Rough figures, taken from calculations and perturbed at random.

The (+/0) charge transition level below the CBM that approximate HSE06 hybrid DFT assigns to Mg replacing Al (MgAl) in corundum (Al2O3) is 7.69 eV.
The (2−/3−) charge transition level below the CBM for the H-vacancy pair (H_i–V_Si) in 4H-SiC (remark: v_Si–H_i can rearrange into a lower defect), according to approximate HSE06 hybrid DFT, is 0.40 eV.
Property: (+/−) charge transition level below the CBM; system: In on Sn's site next to a vacancy of O in rutile SnO2 (P42/mnm) (remark: at or just beyond a band edge in HSE06); approximate HSE06 hybrid DFT value: about 0.00 eV.
Entry for Ti on Hf's site next to a vacancy of Si in HfSiO4 (I41/amd) (remark: Ti_Hf–v_Si(-4) may not be converged; the host may rearrange around Ti_Hf–v_Si(-5); Ti_Hf–v_Si(-5) may not be converged; Ti_Hf–v_Si can rearrange into a lower defect): approximate HSE06 hybrid DFT (4−/5−) charge transition level below the CBM = 1.39 eV.
The (0/−) charge transition level below the CBM that approximate HSE06 hybrid DFT assigns to the Si-La pair (SiHf–LaHf) in monoclinic HfO2 is 4.57 eV.
